Task: estimate the ML-r2SCAN+rVV10 result for Hf-Te-Al-Zr-O glass (cation ratio Hf:Te:Al:Zr = 48:24:15:13) (remark: a learned potential made the glass).
Answer: formation energy -3.00 eV/atom

Q: What does ML-r2SCAN+rVV10 give for germanium-antimony-selenium glass (24 at.% Ge, 30 at.% Sb and 46 at.% Se) (remark: a learned potential made the glass)?
A: The density is 5.14 g/cm³.

Task: estimate the ML-r2SCAN+rVV10 with HSE06 band edges result for P63/mmc InSe(0001) on R-3m LaCuO2(11-20).
Answer: valence offset (film less substrate) -0.45 eV

Task: estimate the ML-HSE06+D3 result for cubic Tl3InSSe (space group I213).
Answer: estimated band gap 0.51 eV

Q: What does ML-r2SCAN give for Na2PdMoO4 (space group P2/m)?
A: The electron effective mass is 1.28 electron masses.

Task: estimate the ML-r2SCAN+rVV10 result for germanium-antimony-selenium glass (14 at.% Ge, 59 at.% Sb and 27 at.% Se) (remark: a learned potential made the glass).
Answer: density 5.68 g/cm³

Task: estimate the ML-r2SCAN result for orthorhombic Mo2PdRh5 (space group Amm2).
Answer: plasma frequency 4.04 eV

Q: What does ML-r2SCAN with hybrid band edges give for the 4H-SiC/a-Nd0.6Ti0.4O1.7 interface (remark: a learned potential made the glass; this method failed a lab check; 4f levels left out)?
A: The electron barrier is 0.01 eV.

Q: What does ML-r2SCAN give for the ScRu/Si(111) metal-semiconductor junction, with Mg segregation?
A: The interface energy is -0.59 J/m².

Task: estimate the ML-r2SCAN with HSE06 band edges result for Sr on O's site in FrInMo2O8 (space group P-3m1) (remark: further charges may be stable).
Answer: transition level above valence band (+1/0) 4.38 eV

Task: estimate the ML model of the study of a defect (r2SCAN, against HSE06's band edges) result for Nb on Y's site in Y3TaO7 (space group C2221) (remark: further charges may be stable).
Answer: defect's formation energy in mid-gap, under the growth that favours it -0.40 eV

Task: estimate the ML-r2SCAN result for the La3Au/a-HfO2 interface (remark: a learned potential made the glass).
Answer: unrelaxed work of separation 3.12 J/m²